Machine-learning estimates (not first-principles results)

ML-r2SCAN+rVV10 with HSE06 band edges predicts that the CuTe(001)/MgO₂H₂(0001) contact (remark: this method failed a lab check) has an electron Schottky barrier of 5.33 eV.
ML-r2SCAN+rVV10 with HSE06 band edges predicts that the TaSi₂(10-10)/MgO(100) contact (remark: this method failed a lab check) has an electron Schottky barrier of 2.52 eV.
ML-r2SCAN+rVV10 with HSE06 band edges gives the CuTe(001)/SrHCl(001) contact (remark: this method failed a lab check) an electron Schottky barrier of 2.95 eV.
ML-r2SCAN+rVV10 with HSE06 band edges predicts that the YZn(100)/CaAgAs(10-10) contact (remark: this method failed a lab check) has an electron Schottky barrier of -0.04 eV.
ML-r2SCAN+rVV10 with HSE06 band edges predicts that the Li(110)/ScTaO₄(010) contact (remark: this method failed a lab check) has an electron Schottky barrier of 0.75 eV.
ML-r2SCAN+rVV10 with HSE06 band edges predicts that P63/mmc Hf(10-11) on Fm-3m Na2Te(111) (remark: this method failed a lab check) has an electron Schottky barrier of 0.12 eV.
ML-r2SCAN+rVV10 with HSE06 band edges predicts that Fm-3m Pt(110) on P-3m1 MgBr2(0001) (remark: this method failed a lab check) has an electron Schottky barrier of 1.77 eV.
ML-r2SCAN+rVV10 with HSE06 band edges predicts that Fd-3m PrMg2(100) on Pnma Sb2S3(100) (remark: this method failed a lab check; 4f levels left out) has an electron Schottky barrier of 0.47 eV.